Surrogate-model predictions

ML-estimated HSE06 predicts that Cl hopping between interstitial positions in ZrO2 (zirconia) in P4_2/nmc (tetragonal, q = +3) has a migration barrier of 1.9 eV. ML-predicted HSE06 predicts that W on Hf's site next to a vacancy of Hf in HfO2 in Pca21 (remark: shallow levels aren't counted) has an E(0/−2) - E_VBM of 1.54 eV. ML-HSE06 gives a complex of a B-on-W substitution and a Sb-on-W substitution in 2H-tungsten disulfide in P6_3/mmc an E_b for Fermi energy at the conduction band edge (isolated defects minus complex) of -1.02 eV. ML-estimated HSE06 gives a complex of a Sc-on-Al substitution and a Si-on-Al substitution in alpha-alumina (remark: shallow levels aren't counted) an E(+1/−1) - E_VBM of 6.57 eV.